The numbers that follow are not calculations or measurements: all are machine-learned estimates of what the specified method would give. Some random noise has been added.

With ML-predicted HSE06, the binding energy (positive if they attract) (between neutral defects) for the Zn_i–Ba_Al center in θ-Al2O3 is 6.00 eV.
Next is TiN(001) in contact with HfO2(101) (tetragonal zirconia type) across an interface containing 4.5e14 atoms/cm² of sulfur (remark: this method failed a lab check: a work of adhesion's change between two substrates), where ML-predicted r2SCAN+rVV10 puts the relaxed work of separation at 0.5 J/m2.
For reference, the ML-predicted HSE06 E_b for neutral defects (energy cost of separating the pair) for the (Cu_i + Al_Sc) complex in cubic Sc2O3 is about 0.89 eV.
The ML-predicted r²SCAN prediction for the best-site segregation energy of the Hf5Ge3 (Mn5Si3 type)/Si(111) heterointerface hosting vanadium at an interstitial site (remark: an idealized interface) is -2.4 eV.
